These calculated values have been blurred a little, so none is exact.

In approximate r2SCAN+rVV10 with HSE06 band edges, the hole barrier from the lower sheet into the upper associated with a ZrSeS/MoTeSe van der Waals heterostructure (remark: this method failed a lab check: barrier for holes) is about 1.0 eV.
The value we adopt for the approximate r2SCAN+rVV10 with HSE06 band edges hole barrier from the lower sheet into the upper of a cadmium iodide/platinum diselenide van der Waals heterostructure (remark: this method failed a lab check: barrier for holes) is 1.12 eV.
With the approximate r2SCAN+rVV10 with HSE06 band edges functional, the hole barrier from the lower sheet into the upper for a platinum diselenide/tin disulfide van der Waals heterostructure (remark: this method failed a lab check: barrier for holes) works out to -1.24 eV.
The hole barrier from the lower sheet into the upper for WSeTe on ZrSSe (remark: unreliable, as it has next to no gap; this method failed a lab check: barrier for holes), according to approximate r2SCAN+rVV10 with HSE06 band edges, is -1.64 eV.
